Estimates for ideal, clean interfaces

[ML-estimated r²SCAN+rVV10] body-centered tetragonal In(101)/CrB-type TaB(111): separation work = 2.39 J/m2
[ML-estimated r²SCAN+rVV10] orthorhombic Y4C5(010)/scheelite CaWO4(101) (remark: this method failed a lab check: work of separation): separation work = 1.11 J/m2
[ML-estimated r²SCAN+rVV10] cubic Laves phase PrPt2(111)/fcc Cu(100): separation work = 2.88 J/m2
[ML-estimated r²SCAN+rVV10] delafossite PtCoO2(0001)/tetragonal W5Si3(101): separation work = 6.04 J/m2
[ML-estimated r²SCAN+rVV10] Fm-3m Ir(110) on I4/mmm TiGa3(112): separation work = 4.61 J/m2
[ML-estimated r²SCAN+rVV10] Ca(111) on VSi2(0001) (C40 structure) (remark: this method has passed no lab check, and failed one on pairs that react): ideal work of separation (W_sep) = 1.92 J/m2
[ML-estimated r²SCAN+rVV10] MgF2(110) covered by Sr(111) (remark: this method failed a lab check: a work of adhesion's change between two substrates): ideal work of separation (W_sep) = 0.51 J/m2
[ML-estimated r²SCAN+rVV10] Fm-3m LaTe(100) on I4/mmm Ba4Sb2O(001) (remark: this method failed a lab check: work of separation): separation work = 0.52 J/m2
[ML-estimated r²SCAN+rVV10] cubic YbHg(110)/hexagonal YGa2(0001): separation work = 2.15 J/m2
[ML-estimated r²SCAN+rVV10] η′-Cu6Sn5(001)/rhombohedral BiAlO3(11-20) (remark: this method failed a lab check: work of separation): separation work = 1.11 J/m2
[ML-estimated r²SCAN+rVV10] orthorhombic AlGaN2(110) [wurtzite (10-10)]/orthorhombic Sr2Ge(100): separation work = 1.52 J/m2
[ML-estimated r²SCAN+rVV10] cubic YPt3(100)/hexagonal Sc5Si3(0001): separation work = 4.7 J/m2
[ML-estimated r²SCAN+rVV10] stannite Cu2CdSnTe4(001)/cubic BaZrO3(100): separation work = 0.8 J/m2
[ML-estimated r²SCAN+rVV10] fcc Au(111)/trigonal SrMg2As2(0001) (remark: this method failed a lab check: work of separation): separation work = 1.4 J/m2
[ML-estimated r²SCAN+rVV10] orthorhombic VB(001)/tetragonal BaNb4O6(100): separation work = 3.66 J/m2
[ML-estimated r²SCAN+rVV10] P4/mmm CoPt(101) on I4/mmm Y2BiO2(001): separation work = 3.13 J/m2
[ML-estimated r²SCAN+rVV10] B2 VTc(100)/orthorhombic SrZrO3(010) (remark: this method failed a lab check: work of separation): separation work = 3.15 J/m2
[ML-estimated r²SCAN+rVV10] cubic LiBr(110)/α-SrTa2O6(100): separation work = 1.05 J/m2
[ML-estimated r²SCAN+rVV10] CrB-type TaB(111)/rhombohedral HgIn(11-20): separation work = 2.15 J/m2
[ML-estimated r²SCAN+rVV10] hexagonal Mo2GaC(0001)/tetragonal Cu2HgSiTe4(103) (remark: this method failed a lab check: work of separation): separation work = 2.94 J/m2
[ML-estimated r²SCAN+rVV10] P4/mmm CoPt(001) on C2/c ZrMo2O8(20-1) (remark: this method failed a lab check: work of separation): separation work = 1.96 J/m2
[ML-estimated r²SCAN+rVV10] hexagonal Sc5Ge3(10-10)/hexagonal Ti(10-11): separation work = 3.54 J/m2
[ML-estimated r²SCAN+rVV10] hexagonal Zr(10-11)/orthorhombic Rb2PtS2(011) (remark: this method failed a lab check: work of separation): separation work = 1.25 J/m2
[ML-estimated r²SCAN+rVV10] A15 Nb3Au(111)/orthorhombic TiSi(001): separation work = 3.88 J/m2